At the ML-r2SCAN+rVV10 level, a (011)-oriented AgNb₂Te₄ surface (Pm, no. 6) shows an E_vac − EF of 4.8 eV.
At the ML-r2SCAN+rVV10 level, a (40-3)-oriented O₅PtSn₃ surface (Cm, no. 8) shows an E_vac − EF of 4.7 eV.
At the ML-r2SCAN level, a (010)-oriented AuFe₃MnN₄ surface (Cm, no. 8) shows an E_vac − EF of 4.5 eV.
At the ML-r2SCAN level, the (0001) surface of Mg2NiGe (P63/mmc) shows an E_vac − EF of 2.7 eV.